# Values estimated by a neural network for possibly hypothetical materials (not calculations)

ML-r²SCAN run on MgAg3Al2 (P4/mmm) finished: elastic anisotropy index Aᵁ = 6
ML-r2SCAN+U run on Li2WF6 (P-31m) finished: elastic anisotropy index Aᵁ = 0.6
ML-r²SCAN run on Sc2CoMg (Amm2) finished: elastic anisotropy index Aᵁ = 1.5
ML-r2SCAN+rVV10 run on TaIBr4 (P-1) finished: elastic anisotropy index Aᵁ = 1.9
ML-r2SCAN+rVV10 run on SbSI (C2/m) finished: elastic anisotropy index Aᵁ = 2.6
ML-r²SCAN run on Y3AuSiS7 (P63) finished: elastic anisotropy index Aᵁ = 0.3
ML-r²SCAN run on U3SnPt2 (P-62m) finished: elastic anisotropy index Aᵁ = 0.3
ML-r2SCAN+rVV10 run on In2SeS (R3m) finished: elastic anisotropy index Aᵁ = 2.4
ML-r²SCAN run on Tl3SbO4 (P1) finished: elastic anisotropy index Aᵁ = 1.4
ML-r²SCAN run on Mg4HfSn (P4/mmm) finished: elastic anisotropy index Aᵁ = 0.8
ML-r²SCAN run on Y3Ag3CuMn2 (P-62m) finished: elastic anisotropy index Aᵁ = 0.3
ML-r²SCAN run on BaFeGe (P4/nmm) finished: elastic anisotropy index Aᵁ = 2.2
ML-r²SCAN run on NaRuF5 (C2/c) finished: elastic anisotropy index Aᵁ = 5
ML-r2SCAN+rVV10 run on K2TlUSe4 (P2/m) finished: elastic anisotropy index Aᵁ = 1.2
ML-r²SCAN run on La3Al11 (Immm) finished: elastic anisotropy index Aᵁ = 0.25
ML-r²SCAN run on Y2CrSiTe6Au (P-1) finished: elastic anisotropy index Aᵁ = 1.1
ML-r²SCAN run on Zr8Ga7Sb7As2 (R3m) finished: elastic anisotropy index Aᵁ = 0.25
ML-r²SCAN run on Sr3Rh7Cu2 (P-3m1) finished: elastic anisotropy index Aᵁ = 0.3
ML-r²SCAN run on Ni2Rh2Ga3 (C2/m) finished: elastic anisotropy index Aᵁ = 1.9
ML-r²SCAN run on BaGa2O4 (Fd-3m) finished: elastic anisotropy index Aᵁ = 7
ML-r²SCAN run on ordered BaIn1.5Ga0.5 (Cm) finished: elastic anisotropy index Aᵁ = 0.4
ML-r²SCAN run on Zn5Cu15Ag16Au4 (P4/mmm) finished: elastic anisotropy index Aᵁ = 3
ML-r2SCAN+rVV10 run on Na2Sr6Ir (Fm-3m) finished: elastic anisotropy index Aᵁ = 0.6
ML-r²SCAN run on Fr2RbB3F12 (C2/m) finished: elastic anisotropy index Aᵁ = 1.3